Estimated by a model fitted to DFT

{"compound": "HfZrO4", "space_group": "Pc", "system": "complex of Sc at a Hf site and interstitial Cu, an ordered alloy", "method": "surrogate HSE06", "binding energy for Sc_Hf(-1) + Cu_i(+1) → Sc_Hf–Cu_i(0) [eV]": 0.43}
{"compound": "baddeleyite (ZrO2)", "system": "Li at an interstitial site and the Sn_Zr substitutional defect on neighbouring sites", "method": "surrogate HSE06", "binding energy (positive if they attract) (between neutral defects) [eV]": 1.09}
{"compound": "zinc-blende ZnS", "system": "Sn on interstitial sites with charge +4", "method": "surrogate r2SCAN", "migration barrier [eV]": 1.94}
{"compound": "β-Si3N4", "system": "Ag-on-Si substitution in the first coordination shell of Hf on the Si sublattice", "method": "estimated HSE06", "charge-conserving binding energy for Ag_Si(-3) + Hf_Si(0) → Ag_Si–Hf_Si(-3) [eV]": 0.36}